Q: What does ML-DFT-r2SCAN give for monoclinic aluminum orthoborate in C2/m?
A: The CBM effective mass is 0.60 mₑ.

Q: What does ML-DFT-r2SCAN give for monoclinic F5 Pb2 Pd1 in C2/c?
A: The CBM effective mass is 3.3 mₑ.

Q: What does ML-DFT-r2SCAN give for rhombohedral Ca5 F40 La6 Y4 in R3̄m?
A: The CBM effective mass is 31 mₑ.

Task: estimate the ML-DFT-r2SCAN result for tetragonal Ge2 Se4 Sn1 in P4₂/mbc.
Answer: CBM effective mass 0.36 mₑ

Task: estimate the ML-r²SCAN+rVV10 result for triclinic C₁₂H₁₄Br₂N₂O₈ in P1̄.
Answer: CBM effective mass 5.7 mₑ

Task: estimate the ML-HSE06 with spin-orbit coupling where it matters, over all directions result for tetragonal Al2 Li2 S5 Se5 in I4̄2d.
Answer: CBM effective mass 1.05 mₑ

Q: What does ML-r²SCAN+U give for orthorhombic H1 Ni1 O5 Se1 in Pnma?
A: The CBM effective mass is 3.2 mₑ.

Task: estimate the ML-DFT-r2SCAN result for double perovskite Ba₂MgUO₆.
Answer: CBM effective mass 30 mₑ

Task: estimate the ML-DFT-r2SCAN result for monoclinic C1 O7 Ta2 in P2/m.
Answer: CBM effective mass 0.74 mₑ

Q: What does ML-r²SCAN+U give for orthorhombic Mn3 O12 P3 Sn1 in Imma?
A: The CBM effective mass is 0.95 mₑ.

Task: estimate the ML-r²SCAN+rVV10 result for Fr4Au6S5 in P31m.
Answer: CBM effective mass 0.58 mₑ

Q: What does ML-r²SCAN+rVV10 give for cubic Ag3 As6 Si5 in I4̄3m?
A: The CBM effective mass is 0.30 mₑ.

Q: What does ML-r²SCAN+rVV10 give for monoclinic Ba1 Sn2 Te6 Zn1 in C2/c?
A: The CBM effective mass is 0.46 mₑ.

Task: estimate the ML-DFT-r2SCAN result for Ba2AcRuO6 in Pc.
Answer: CBM effective mass 3.7 mₑ

Task: estimate the ML-DFT-r2SCAN result for trigonal B2 F2 O7 P1 V1 in P3.
Answer: CBM effective mass 8.4 mₑ

Task: estimate the ML-DFT-r2SCAN result for orthorhombic Ho2 O5 Sr1 Zn1 in Pnma.
Answer: CBM effective mass 0.72 mₑ

Task: estimate the ML-DFT-r2SCAN result for monoclinic Li5 Np1 O6 in C2/m.
Answer: CBM effective mass 22.2 mₑ

Q: What does ML-r²SCAN+U+rVV10 give for trigonal Ge1 I6 Mn2 in P3̄1m?
A: The CBM effective mass is 1.15 mₑ.

Task: estimate the ML-DFT-r2SCAN result for monoclinic Al1 O4 Sc1 in P2/c.
Answer: CBM effective mass 2.17 mₑ

Task: estimate the ML-r²SCAN+rVV10 result for cubic Fr2 Hf1 I6 in Fm3̄m.
Answer: CBM effective mass 1.45 mₑ

Q: What does ML-DFT-r2SCAN give for monoclinic Al1 B1 H1 O9 P2 Rb1 in P2₁/c?
A: The CBM effective mass is 0.53 mₑ.

Q: What does ML-DFT-r2SCAN give for K6Na3Ga3SiF22 in Fm-3m?
A: The CBM effective mass is 0.60 mₑ.

Task: estimate the ML-r²SCAN+rVV10 result for orthorhombic C₁₂H₁₂DyLiO₁₂ in C222₁.
Answer: CBM effective mass 3.3 mₑ

Task: estimate the ML-r²SCAN+U result for monoclinic Br5 K1 Mn1 Sr1 in C2/c.
Answer: CBM effective mass 0.47 mₑ

Q: What does ML-DFT-r2SCAN give for monoclinic Mn1 N3 Sr1 Ti1 in C2/m?
A: The CBM effective mass is 1.67 mₑ.

Task: estimate the ML-r²SCAN+U result for K2Nb6VCl18 in Cm.
Answer: CBM effective mass 16.8 mₑ

Task: estimate the ML-r²SCAN+rVV10 result for monoclinic Cs2 Pb1 Pu1 Se4 in P2/m.
Answer: CBM effective mass 9.6 mₑ

Task: estimate the ML-r²SCAN+U result for monoclinic F12 Li5 Mn2 in C2/m.
Answer: CBM effective mass 13.4 mₑ

Q: What does ML-r²SCAN+rVV10 give for monoclinic Cl12 K1 Rb3 Sn2 in Pm?
A: The CBM effective mass is 0.88 mₑ.

Q: What does ML-r²SCAN+rVV10 give for orthorhombic Br2 Cl4 Li1 Na5 in Amm2?
A: The CBM effective mass is 0.41 mₑ.

Task: estimate the ML-r²SCAN+rVV10 result for KInP in C2/m.
Answer: CBM effective mass 0.29 mₑ

Q: What does ML-r²SCAN+rVV10 give for Al2Te2S in P-1?
A: The CBM effective mass is 0.53 mₑ.